# Surrogate-model predictions for possibly hypothetical materials (not calculations)

At the ML-r²SCAN level, a stack with a mixed oxide of barium (50%) and calcium (50%) between amorphous SiO₂ and amorphous HfO₂ (remark: a learned potential made the glass; this method failed a lab check; the HfO2 is largely crystalline) shows a change in threshold voltage of -1.181 V. At the ML-r²SCAN level, a stack with a mixed oxide of molybdenum (75%) and zirconium (25%) between amorphous SiO₂ and amorphous HfO₂ (remark: a learned potential made the glass; this method failed a lab check; the HfO2 is largely crystalline) shows a change in threshold voltage of -0.212 V. According to ML-r²SCAN, a stack with a mixed oxide of cerium (75%) and niobium (25%) between amorphous SiO₂ and amorphous HfO₂ (remark: a learned potential made the glass; this method failed a lab check; the HfO2 is largely crystalline) has a change in threshold voltage of -0.467 V. At the ML-r²SCAN level, a stack with a mixed oxide of barium (75%) and indium (25%) between amorphous SiO₂ and amorphous HfO₂ (remark: a learned potential made the glass; this method failed a lab check; the HfO2 is largely crystalline) shows a change in threshold voltage of -1.149 V. According to ML-r²SCAN, a stack with a mixed oxide of silver (75%) and yttrium (25%) between amorphous SiO₂ and amorphous HfO₂ (remark: a learned potential made the glass; this method failed a lab check; the HfO2 is largely crystalline) has a change in threshold voltage of -0.892 V. At the ML-r²SCAN level, a stack with a mixed oxide of actinium (75%) and boron (25%) between amorphous SiO₂ and amorphous HfO₂ (remark: a learned potential made the glass; this method failed a lab check; the HfO2 is largely crystalline) shows a change in threshold voltage of -0.541 V. At the ML-r²SCAN level, a stack with a mixed oxide of barium (50%) and holmium (50%) between amorphous SiO₂ and amorphous HfO₂ (remark: a learned potential made the glass; this method failed a lab check; the HfO2 is largely crystalline) shows a change in threshold voltage of -0.921 V. At the ML-r²SCAN level, a stack with a mixed oxide of bismuth (50%) and indium (50%) between amorphous SiO₂ and amorphous HfO₂ (remark: a learned potential made the glass; this method failed a lab check; the HfO2 is largely crystalline) shows a change in threshold voltage of -0.465 V. At the ML-r²SCAN level, amorphous SiO2/HfO2 with an oxide layer of 75% Ba and 25% Sr (remark: a learned potential made the glass; this method failed a lab check; the HfO2 is largely crystalline) shows a change in threshold voltage of -1.325 V. At the ML-r²SCAN level, a stack with a mixed oxide of bismuth (75%) and sodium (25%) between amorphous SiO₂ and amorphous HfO₂ (remark: a learned potential made the glass; this method failed a lab check; the HfO2 is largely crystalline) shows a change in threshold voltage of -1.026 V. At the ML-r²SCAN level, a stack with a mixed oxide of technetium (75%) and gadolinium (25%) between amorphous SiO₂ and amorphous HfO₂ (remark: a learned potential made the glass; this method failed a lab check; the HfO2 is largely crystalline) shows a change in threshold voltage of -0.258 V. At the ML-r²SCAN level, a stack with a mixed oxide of lutetium (75%) and vanadium (25%) between amorphous SiO₂ and amorphous HfO₂ (remark: a learned potential made the glass; this method failed a lab check; the HfO2 is largely crystalline) shows a change in threshold voltage of -0.171 V. According to ML-r²SCAN, a stack with a mixed oxide of titanium (75%) and neodymium (25%) between amorphous SiO₂ and amorphous HfO₂ (remark: a learned potential made the glass; this method failed a lab check; the HfO2 is largely crystalline) has a change in threshold voltage of -0.186 V. According to ML-r²SCAN, a stack with a mixed oxide of gadolinium (75%) and europium (25%) between amorphous SiO₂ and amorphous HfO₂ (remark: a learned potential made the glass; this method failed a lab check; the HfO2 is largely crystalline) has a change in threshold voltage of -0.451 V. According to ML-r²SCAN, a stack with a mixed oxide of boron (50%) and sodium (50%) between amorphous SiO₂ and amorphous HfO₂ (remark: a learned potential made the glass; this method failed a lab check; the HfO2 is largely crystalline) has a change in threshold voltage of -1.098 V. At the ML-r²SCAN level, a stack with a mixed oxide of lutetium (50%) and indium (50%) between amorphous SiO₂ and amorphous HfO₂ (remark: a learned potential made the glass; this method failed a lab check; the HfO2 is largely crystalline) shows a change in threshold voltage of -0.173 V. According to ML-r²SCAN, amorphous SiO2/HfO2 with an oxide layer of 50% Gd and 50% Rb (remark: a learned potential made the glass; this method failed a lab check; the HfO2 is largely crystalline) has a change in threshold voltage of -1.228 V. According to ML-r²SCAN, a stack with a mixed oxide of holmium (50%) and ytterbium (50%) between amorphous SiO₂ and amorphous HfO₂ (remark: a learned potential made the glass; this method failed a lab check; the HfO2 is largely crystalline) has a change in threshold voltage of -0.318 V. At the ML-r²SCAN level, a stack with a mixed oxide of niobium (50%) and polonium (50%) between amorphous SiO₂ and amorphous HfO₂ (remark: a learned potential made the glass; this method failed a lab check; the HfO2 is largely crystalline) shows a change in threshold voltage of -0.784 V. According to ML-r²SCAN, SiO₂/HfO₂ (amorphous, oxide dipole layer with B/Tm = 50/50, B + Tm dose: 10.9×10¹⁴ atoms/cm²) (remark: a learned potential made the glass; this method failed a lab check; the HfO2 is largely crystalline) has a change in threshold voltage of -0.191 V. At the ML-r²SCAN level, a stack with a mixed oxide of bismuth (75%) and indium (25%) between amorphous SiO₂ and amorphous HfO₂ (remark: a learned potential made the glass; this method failed a lab check; the HfO2 is largely crystalline) shows a change in threshold voltage of -0.586 V. According to ML-r²SCAN, a stack with Sn oxide between amorphous SiO₂ and amorphous HfO₂ at a coverage of 3.6×10¹⁴ cations/cm² (remark: a learned potential made the glass; this method failed a lab check; the HfO2 is largely crystalline) has a change in threshold voltage of -0.016 V. At the ML-r²SCAN level, a stack with a mixed oxide of germanium (50%) and radium (50%) between amorphous SiO₂ and amorphous HfO₂ (remark: a learned potential made the glass; this method failed a lab check; the HfO2 is largely crystalline) shows a change in threshold voltage of -0.783 V. According to ML-r²SCAN, a stack with a mixed oxide of phosphorus (50%) and lutetium (50%) between amorphous SiO₂ and amorphous HfO₂ (remark: a learned potential made the glass; this method failed a lab check; the HfO2 is largely crystalline) has a change in threshold voltage of -0.271 V. According to ML-r²SCAN, a stack with a mixed oxide of lithium (75%) and beryllium (25%) between amorphous SiO₂ and amorphous HfO₂ (remark: a learned potential made the glass; this method failed a lab check; the HfO2 is largely crystalline) has a change in threshold voltage of -0.677 V. According to ML-r²SCAN, amorphous SiO2/HfO2 with an oxide layer of 50% Mo and 50% Zr (remark: a learned potential made the glass; this method failed a lab check; the HfO2 is largely crystalline) has a change in threshold voltage of -0.177 V. At the ML-r²SCAN level, a stack with a mixed oxide of actinium (50%) and promethium (50%) between amorphous SiO₂ and amorphous HfO₂ (remark: a learned potential made the glass; this method failed a lab check; the HfO2 is largely crystalline) shows a change in threshold voltage of -0.585 V. According to ML-r²SCAN, a stack with a mixed oxide of vanadium (75%) and technetium (25%) between amorphous SiO₂ and amorphous HfO₂ (remark: a learned potential made the glass; this method failed a lab check; the HfO2 is largely crystalline) has a change in threshold voltage of -0.234 V. According to ML-r²SCAN, amorphous SiO2/HfO2 with an oxide layer of 50% Nb and 50% W (remark: a learned potential made the glass; this method failed a lab check; the HfO2 is largely crystalline) has a change in threshold voltage of -0.215 V. At the ML-r²SCAN level, amorphous SiO2/HfO2 with an oxide layer of 75% V and 25% Ho (remark: a learned potential made the glass; this method failed a lab check; the HfO2 is largely crystalline) shows a change in threshold voltage of -0.195 V. According to ML-r²SCAN, a stack with a mixed oxide of niobium (50%) and terbium (50%) between amorphous SiO₂ and amorphous HfO₂ (remark: a learned potential made the glass; this method failed a lab check; the HfO2 is largely crystalline) has a change in threshold voltage of -0.189 V. According to ML-r²SCAN, a stack with a mixed oxide of gallium (50%) and thorium (50%) between amorphous SiO₂ and amorphous HfO₂ (remark: a learned potential made the glass; this method failed a lab check; the HfO2 is largely crystalline) has a change in threshold voltage of -0.144 V.